Approximate values from a learned model for real and hypothetical materials (not calculations):

We ran ML-r2SCAN+rVV10 with HSE06 band edges on F4̄3m AlAs(110) covered by Fm3̄m CeO₂(111) and found that its valence-band edge of CeO₂ above that of AlAs is -2.3 eV.

When a (001)-oriented CaCoIr₄AuSn surface in #59 is calculated with an ML model of the study of adsorption in HSE06 (starting from r2SCAN's structures), the DFT-HSE06 adsorption energy of atomic hydrogen is -0.6 eV.

We ran ML-r2SCAN with HSE06 band edges on a Re₂P contact to 6H-SiC(0001̄) (remark: this method failed a lab check) and found that its φBn is 1.3 eV.

We ran ML-r²SCAN on Co₃Rh₃Ir₂ in #166 and found that its estimated E_gap is 0.0 eV.

We ran ML-r2SCAN+rVV10 on AuSnAsS₃ in #11 and found that its mh* is 0.5 m₀.

When P6̄m2 ZrTe(101̄0) with a R3̄m Bi(0001) overlayer is calculated with ML-r2SCAN+rVV10 (remark: this method failed a lab check), the ideal work of separation is 0.4 J m⁻².

We ran ML-r²SCAN on Li5NbO4 in P63mc and found that its mh* is 2.2 m₀.

When the GaTbO₃/SiGe heterojunction is calculated with ML-r2SCAN with hybrid band edges (remark: a learned potential made the glass; this method failed a lab check; 4f levels left out), the conduction-band offset ΔEc (GaTbO₃ relative to SiGe) is 1.1 eV.